Approximate values from a learned model for materials that may not exist (not calculations).

We ran ML-DFT (r2SCAN) on RbRh15S2 in P-3 and found that its B0 is 100 GPa.